Surrogate-model predictions

Crystal	Symmetry	System	Functional	Remark	Result
hafnium dioxide (HfO₂)	Pca2₁, no. 29	Zr–Be complex (Zr_Hf–Beᵢ)	ML-hybrid DFT (HSE06)	-	E_b for neutral defects (> 0 is attractive) 0.1 eV
4H-carborundum	-	Ag–Au complex (Ag_Si–Au_C)	ML-estimated hybrid DFT (HSE06)	shallow levels aren't counted	charge-state transition level (0/+1) under the CBM 2.64 eV